Predictions of a model fitted to DFT for real and hypothetical materials

a Pt (111) contact to 1L-BiOCl was studied in ML-r2SCAN+rVV10, where its unrelaxed work of separation equals 0.46 J/m².